Estimates from a network trained on simulations for materials that may not exist (not first-principles results):

GdB3S6 (P-1) was studied in ML-r2SCAN, where its energy advantage of parallel spin alignment over the best alternative arrangement equals -2 meV per magnetic atom.

Within ML-r²SCAN+rVV10, Cs12Rb3Na3AlGaSb8 (P21) is found to have a ΘD of 132 K.